Calculated results with some random noise added

4H-SiC, first-neighbour pair formed by a single Al atom replacing Si and substitutional Ge on the Si site | approximate HSE06 | 0/-1 thermodynamic level (from VBM): 0.4 eV